Estimates, from a fitted model

compound | ML-estimated average volume per atom [Å^3]
BH4C6SeO2F3 is 11.85
FeH11C6Se0.85S0.15N2Cl4 is 12.79
ErMnS2Cl is 22.3
Cs4SnS4 is 37.4
EuPb2.7Sn0.3 intermetallic is 29.5
bismuth hafnium titanium oxide Bi2Hf0.42Ti1.58O7 is 12.92
Y2Te2S2O13 is 13.92
Li3AgO2 is 10.43
La2CdSe4 (I-43d) is 27.4
MoZrK3Cs2O5F5 is 18.52
DyKHI3O10 is 15.40
CoB5PtS10 is 16.07
potassium indium silver sulfide K2In3AgS6 is 26.3
indium hafnium fluoride In2HfF6 is 18.39
Mg2K2Si6O15 is 13.63
cesium rubidium tin iodide Cs0.95Rb0.05SnI3 is 45.5
SrPH4C6IO2 is 14.41
BGaMgO4 is 9.37
LiMg2Br5 is 25.5
Tb2As0.1S0.9C (#194) is 19.28
strontium cobalt tungsten oxide Sr6Co3W4O21 is 12.46
EuH4P6Br2O7 is 16.59
holmium oxide Ho13O20 (#197) is 14.81
As2O7RbY (#14) is 16.28